## In in Co at 700 K
ML-r2SCAN meta-GGA results
grain-boundary segregation free energy ΔG_seg: -0.68 eV

## osmium in nickel at 650 K
ML-r2SCAN meta-GGA results
grain-boundary segregation free energy ΔG_seg: -0.15 eV

## gold in copper at 900 K
ML-r2SCAN meta-GGA results
grain-boundary segregation free energy ΔG_seg: -0.32 eV

## calcium in aluminum at 500 K
ML-r2SCAN meta-GGA results
grain-boundary segregation free energy ΔG_seg: -1.11 eV

## P in Mo at 750 K
ML-r2SCAN meta-GGA results
grain-boundary segregation free energy ΔG_seg: -1.78 eV

## strontium in copper at 450 K
ML-r2SCAN meta-GGA results
grain-boundary segregation free energy ΔG_seg: -1.99 eV

## arsenic in tantalum at 900 K
ML-r2SCAN meta-GGA results
grain-boundary segregation free energy ΔG_seg: -1.42 eV

## S solute in hcp Co at 600 K
ML-r2SCAN meta-GGA results
grain-boundary segregation free energy ΔG_seg: -0.95 eV

## Ba in Au at 800 K
ML-r2SCAN meta-GGA results
grain-boundary segregation free energy ΔG_seg: -1.58 eV

## H in Ti at 800 K
ML-r2SCAN meta-GGA results
grain-boundary segregation free energy ΔG_seg: 0.01 eV

## La in Ag at 400 K
ML-r2SCAN meta-GGA results
grain-boundary segregation free energy ΔG_seg: -1.00 eV

## iodine in silver at 550 K
ML-r2SCAN meta-GGA results
grain-boundary segregation free energy ΔG_seg: -0.64 eV

## arsenic in iridium at 750 K
ML-r2SCAN meta-GGA results
grain-boundary segregation free energy ΔG_seg: -1.10 eV

## iodine in platinum at 550 K
ML-r2SCAN meta-GGA results
grain-boundary segregation free energy ΔG_seg: -1.04 eV

## Bi in W at 400 K
ML-r2SCAN meta-GGA results
grain-boundary segregation free energy ΔG_seg: -2.30 eV

## hydrogen in tantalum at 550 K
ML-r2SCAN meta-GGA results
grain-boundary segregation free energy ΔG_seg: -0.62 eV

## Nb in Ni at 800 K
ML-r2SCAN meta-GGA results
grain-boundary segregation free energy ΔG_seg: -0.60 eV

## Ni in Ru at 800 K
ML-r2SCAN meta-GGA results
grain-boundary segregation free energy ΔG_seg: -0.38 eV

## fluorine in tantalum at 550 K
ML-r2SCAN meta-GGA results
grain-boundary segregation free energy ΔG_seg: -1.44 eV

## manganese in platinum at 800 K
ML-r2SCAN meta-GGA results
grain-boundary segregation free energy ΔG_seg: 0.09 eV

## magnesium in silver at 450 K
ML-r2SCAN meta-GGA results
grain-boundary segregation free energy ΔG_seg: -0.15 eV

## Pb in Au at 450 K
ML-r2SCAN meta-GGA results
grain-boundary segregation free energy ΔG_seg: -0.50 eV

## mercury in gold at 700 K
ML-r2SCAN meta-GGA results
grain-boundary segregation free energy ΔG_seg: -0.26 eV

## palladium in molybdenum at 800 K
ML-r2SCAN meta-GGA results
grain-boundary segregation free energy ΔG_seg: -1.14 eV

## calcium in palladium at 600 K
ML-r2SCAN meta-GGA results
grain-boundary segregation free energy ΔG_seg: -0.56 eV

## N in Al at 850 K
ML-r2SCAN meta-GGA results
grain-boundary segregation free energy ΔG_seg: -0.32 eV

## phosphorus in cobalt at 750 K
ML-r2SCAN meta-GGA results
grain-boundary segregation free energy ΔG_seg: -0.85 eV

## platinum in tungsten at 550 K
ML-r2SCAN meta-GGA results
grain-boundary segregation free energy ΔG_seg: -1.75 eV

## S in Pt at 400 K
ML-r2SCAN meta-GGA results
grain-boundary segregation free energy ΔG_seg: -1.29 eV

## antimony in tungsten at 700 K
ML-r2SCAN meta-GGA results
grain-boundary segregation free energy ΔG_seg: -1.83 eV

## lead in palladium at 750 K
ML-r2SCAN meta-GGA results
grain-boundary segregation free energy ΔG_seg: -0.32 eV

## niobium in nickel at 400 K
ML-r2SCAN meta-GGA results
grain-boundary segregation free energy ΔG_seg: -0.62 eV